Values estimated by a neural network for real and hypothetical materials

According to ML-r2SCAN, Gd2MgAu3Zn4 (space group P-4m2) has a plasma frequency of 4.80 eV.
At the ML-r2SCAN level, SrLi2Ti3MnS8 (space group I4mm) shows a plasma frequency of 1.57 eV.
According to ML-r2SCAN, Ta7Si (space group Pmmm) has a plasma frequency of 3.66 eV.
At the ML-r2SCAN level, hexagonal CaFe3B2 (space group P6/mmm) shows a plasma frequency of 2.59 eV.
According to ML-r2SCAN, monoclinic Ca4Y8MgGa2Ru3 (space group P21) has a plasma frequency of 1.43 eV.
According to ML-r2SCAN, orthorhombic Y10Fe9Si8Pt3Rh (space group Pmm2) has a plasma frequency of 1.67 eV.
According to ML-r2SCAN, orthorhombic AuZnSn4 (space group P222) has a plasma frequency of 5.22 eV.
At the ML-r2SCAN level, monoclinic AlVFe6RuPt9Rh13 (space group C2/m) shows a plasma frequency of 3.22 eV.
According to ML-r2SCAN, Y5HfRh6 (space group Immm) has a plasma frequency of 4.50 eV.
According to ML-r2SCAN, cubic Co4In (space group P213) has a plasma frequency of 4.08 eV.
According to ML-r2SCAN, ScCo2ZnC (space group P4/mmm) has a plasma frequency of 2.72 eV.
According to ML-r2SCAN, Y4ScS7 (space group P-62c) has a plasma frequency of 1.89 eV.
At the ML-r2SCAN level, Ti5TaRu6 (space group Immm) shows a plasma frequency of 4.23 eV.
At the ML-r2SCAN level, Sr3Nd8Y16Ga6 (space group P63) shows a plasma frequency of 1.18 eV.
According to ML-r2SCAN, Sr2Sc2Fe2Se7 (space group P-6m2) has a plasma frequency of 0.75 eV.
According to ML-r2SCAN, Y2Zr4Al6Ag3 (space group R3m) has a plasma frequency of 2.27 eV.